# Machine-learning estimates for known or invented materials

[ML-HSE] monoclinic K3As2(NO3)3F6 (C2/c), (100) face, from the bulk band edges: VBM depth below vacuum = 7.89 eV
[ML-r²SCAN] triclinic bismuth manganese tantalum oxide Bi12MnTa3O28 (P1), (110) face, from the bulk band edges: VBM depth below vacuum = 4.92 eV
[ML-HSE] rhombohedral zinc hexafluorogermanate (ZnGeF6) (R-3), (01-12) face, from the bulk band edges: VBM depth below vacuum = 11.92 eV
[ML-r2SCAN+U] CoMn(SeO4)2 (P-3m1), (10-12) surface, from the bulk band edges: VBM depth below vacuum = 7.89 eV
[ML-r²SCAN] Sr2PdSnO6 (P1), (001) surface, from the bulk band edges: VBM depth below vacuum = 4.51 eV
[ML-HSE] rhombohedral NdBWN4 (R3c), (11-20) face, from the bulk band edges (remark: 4f levels left out): VBM depth below vacuum = 6.11 eV
[ML-HSE] monoclinic zinc aluminum fluoride ZnAlF5 (C2/c), (100) face, from the bulk band edges: VBM depth below vacuum = 10.66 eV
[ML-r²SCAN] monoclinic potassium neptunium fluoride KNpF5 (C2/c), (010) face, from the bulk band edges: VBM depth below vacuum = 5.61 eV